These calculated values have been blurred a little, so none is exact.

The segregation energy (from the interior of GaN) for F as an interstitial at the interface of AlN on GaN(0001) (2.85×10¹⁴ per cm²), according to approximate r2SCAN, is -0.5 eV.
With exchange and correlation described by approximate HSE06, the metastable transition level below conduction band (-1/-2) for strontium substituting for hafnium next to gallium substituting for hafnium in HfZrO4 (hafnium zirconate) (No. 7, compositionally ordered alloy) (remark: the host may rearrange around Ga_Hf–Sr_Hf(-1)) is 3.48 eV.
Within the approximate HSE06 approximation, the transition level above valence band (+2/+1) for germanium substituting for zirconium next to aluminum substituting for zirconium in monoclinic zirconium oxide (No. 14) (remark: the host may rearrange around Al_Zr–Ge_Zr(+1); the host may rearrange around Al_Zr–Ge_Zr(+2)) takes the value about 0.42 eV.
Approximate PBE0 transition level above valence band (+1/0) for tantalum substituting for zirconium next to gallium substituting for zirconium in m-zirconium oxide: 0.62 eV.
The segregation energy (from the interior of In0.25Ga0.75As) that approximate r2SCAN assigns to O in place of As at the interface of In0.25Ga0.75As on GaAs(001) (0.78×10¹⁴ per cm²) is 0.1 eV.
Approximate HSE06 puts the metastable transition level below conduction band (+2/+1) for hydrogen in an interstitial position next to niobium substituting for titanium in rutile titania (No. 136) (remark: sensitive to the host's soft mode) at 0.3 eV.
The approximate HSE06 result for the metastable transition level above valence band (+2/+1) of a vacant zinc site next to tin substituting for gallium in InGaZnO4 (indium gallium zinc oxide) (No. 10, compositionally ordered alloy) (remark: the host may rearrange around Sn_Ga–v_Zn(+2); a lower state of Sn_Ga–v_Zn(+2) may be missing) is 0.89 eV.
When niobium substituting for hafnium next to lanthanum substituting for hafnium in monoclinic hafnium dioxide is treated with approximate PBE0, the transition level above valence band (+1/0) is 1.29 eV.
Approximate r2SCAN segregation energy at the deepest site for the Cu host with Al solute at T = 850 K: -0.5 eV.
The segregation energy at the deepest site for the W host with Ga solute at T = 800 K, according to approximate r2SCAN, is -1.4 eV.
The approximate r2SCAN functional places the solute-vacancy binding energy (positive if they attract) for nickel-vacancy-assisted migration of nickel-site tin in fcc nickel at 0.5 eV.
Result for sample 4 of the a-Ti0.33(Si,Ge)0.67/Si0.5Ge0.5 contact stack with As in place of Si in the amorphous layer (site 7, coordination shell of 4 Ti, 2 Ge and 2 Si), approximate HSE06 + SOC level, segregation energy from the bulk: -1.2 eV.
In approximate r2SCAN+rVV10 with HSE06 band edges, the conduction offset (film less substrate) associated with Er2O2Se(0001) on top of Sc2Se3(001) (remark: 4f levels left out) is 2.1 eV.
Entry for Sc vacancy in cubic Sc2O3 (Ia-3): approximate HSE06 transition level below conduction band (0/-3) = about 3.51 eV.
Approximate r2SCAN+rVV10 with HSE06 band edges predicts the hole barrier from the lower sheet into the upper for the 2D heterostructure In2Se3-tet/arsenene (remark: this method failed a lab check: barrier for holes) to be about -0.7 eV.
Result for a vacant sulfur site next to rhenium substituting for tungsten in 2H-tungsten disulphide (remark: the donor level of Re_W is probably too deep), approximate HSE06 level, binding energy (positive if they attract) (between neutral defects): about 0.9 eV.
